{"compound": "Ga₃Cu₃Sn₄AsP₆", "space_group": "Imm2", "method": "ML-r²SCAN+rVV10", "remark": "without LO-TO splitting", "top zone-centre optical mode [cm-1]": 353}
{"compound": "C₁₁H₁₀N₄O₃S₂", "space_group": "P-1", "method": "ML-r2SCAN", "remark": "without LO-TO splitting", "top zone-centre optical mode [cm-1]": 3206}
{"compound": "SrMnVAsO₈", "space_group": "C2/m", "method": "ML-r²SCAN+U", "remark": "without LO-TO splitting", "top zone-centre optical mode [cm-1]": 885}
{"compound": "Na₂AgAs", "space_group": "Pnma", "method": "ML-r2SCAN", "remark": "without LO-TO splitting", "top zone-centre optical mode [cm-1]": 245}
{"compound": "ordered In₀.₄Ga₀.₆As", "space_group": "Pbca", "method": "ML-r²SCANh", "remark": "without LO-TO splitting", "top zone-centre optical mode [cm-1]": 272}
{"compound": "MgSc₈Cu₇S₈", "space_group": "P-43m", "method": "ML-r2SCAN", "remark": "without LO-TO splitting", "top zone-centre optical mode [cm-1]": 348}
{"compound": "Ba₅As₃F", "space_group": "I4/mcm", "method": "ML-r²SCAN+rVV10", "remark": "without LO-TO splitting", "top zone-centre optical mode [cm-1]": 251}
{"compound": "KTh₂(AsO₄)₃", "space_group": "C2/c", "method": "ML-r²SCANh", "remark": "without LO-TO splitting", "top zone-centre optical mode [cm-1]": 935}
{"compound": "Th₃In₂", "space_group": "P4/mbm", "method": "ML-r2SCAN", "remark": "without LO-TO splitting", "top zone-centre optical mode [cm-1]": 149}
{"compound": "CsDyZnSe₃", "space_group": "Fmm2", "method": "ML-r²SCAN+rVV10", "remark": "without LO-TO splitting", "top zone-centre optical mode [cm-1]": 234}
{"compound": "Ni₂O₃Y", "space_group": "Fd-3m", "method": "ML-r2SCAN", "remark": "without LO-TO splitting", "top zone-centre optical mode [cm-1]": 613}
{"compound": "Cs₂Tl₈LuAl₉Ge₁₀S₄₀", "space_group": "P-4", "method": "ML-HSE06", "remark": "without LO-TO splitting", "top zone-centre optical mode [cm-1]": 502}
{"compound": "Ca₁₄MgBe₇Zn₈O₃₀", "space_group": "C222", "method": "ML-r2SCAN", "remark": "without LO-TO splitting", "top zone-centre optical mode [cm-1]": 901}
{"compound": "ErU₂O₂S₃", "space_group": "I4/mmm", "method": "ML-r2SCAN", "remark": "without LO-TO splitting", "top zone-centre optical mode [cm-1]": 489}
{"compound": "CuGe₂O₅", "space_group": "P-1", "method": "ML-r²SCANh", "remark": "without LO-TO splitting", "top zone-centre optical mode [cm-1]": 888}
{"compound": "Sr₂SnSb₂", "space_group": "Cmc2₁", "method": "ML-r²SCAN+rVV10", "remark": "without LO-TO splitting", "top zone-centre optical mode [cm-1]": 168}
{"compound": "RbGaO₂", "space_group": "R-3m", "method": "ML-r2SCAN", "remark": "without LO-TO splitting", "top zone-centre optical mode [cm-1]": 589}
{"compound": "PtSnO4", "space_group": "P21212", "method": "ML-r2SCAN", "remark": "without LO-TO splitting", "top zone-centre optical mode [cm-1]": 744}
{"compound": "ScZn₂In₄AsSe₈", "space_group": "R3m", "method": "ML-HSEsol", "remark": "without LO-TO splitting", "top zone-centre optical mode [cm-1]": 298}
{"compound": "Ra₃HfTi₂O₉", "space_group": "Imm2", "method": "ML-r2SCAN", "remark": "without LO-TO splitting", "top zone-centre optical mode [cm-1]": 722}
{"compound": "MgZn₁₂Cu₃Te₁₆", "space_group": "P-4m2", "method": "ML-r²SCAN+rVV10", "remark": "without LO-TO splitting", "top zone-centre optical mode [cm-1]": 247}
{"compound": "Tl₂SnAs₂O₆", "space_group": "P4₂/nnm", "method": "ML-r2SCAN", "remark": "without LO-TO splitting", "top zone-centre optical mode [cm-1]": 770}
{"compound": "LaCeH2S2", "space_group": "P-6m2", "method": "ML-r2SCAN", "remark": "without LO-TO splitting", "top zone-centre optical mode [cm-1]": 1012}
{"compound": "vanadium nitride (VN)", "space_group": "I4₁md", "method": "ML-r2SCAN", "remark": "without LO-TO splitting", "top zone-centre optical mode [cm-1]": 667}